## amorphous Si21.7Mg6.5Y4.3Ti3.6O63.8
ML-DFT (r2SCAN) results
remark: a learned potential made the glass
predicted gap with tail states: 3.35 eV

## ordered In0.5Ga0.5S in Pmn2_1, no. 31, temperature: 300
ML-r2SCAN+rVV10 results
r2SCAN-BTE orientationally averaged lattice thermal conductivity at 300 K in the isotopically pure limit: 7.4 W/mK

## K2NaAlAs2 in Ibam, Al vacancy, in the growth that favours it most
ML-r2SCAN+rVV10 with HSE06 band edges results
remark: further charges may be stable
formation energy for E_F in the middle of the band gap: 1.76 eV

## Ge3As4H5C8S4 in P-1, no. 2, neutral S vacancy defect (VS), S-rich
ML-r2SCAN+rVV10 results
defect formation energy: 1.73 eV

## amorphous Si14.2Ta10.5Al8.2O67.1
ML-hybrid DFT (HSE06) results
remark: a learned potential made the glass
predicted gap with tail states: 4.92 eV

## Ba7MgIn2S2O9 in P2_12_12_1, no. 19
ML-r2SCAN0 results
predicted bandgap: 4.74 eV

## Sr2Si5N8 in P3121
ML-r2SCAN+rVV10 results
m_e*: 0.74 m0

## ordered CeSi1.5Ge2.5 in Ibam, no. 72
ML-DFT (r2SCAN) results
predicted bandgap: 0.00 eV

## film of TiH2 on AlGaN2(0001)
ML-DFT (r2SCAN) results
interfacial energy σ: -0.62 J m⁻²

## Y2Ni5Au5 in Pmmm, no. 47
ML-DFT (r2SCAN) results
Drude plasma energy ħΩ_p: 3.78 eV

## KInAs2O7 in P-1, no. 2, substitutional Rh impurity at the O site (RhO)
ML-hybrid DFT (HSE06) results
remark: further charges may be stable
(+1/0) charge transition level above the VBM: 2.87 eV

## CrSc4(001) slab in P4_2/nmc, no. 137
ML-DFT (r2SCAN) results
vacuum work function: 3.21 eV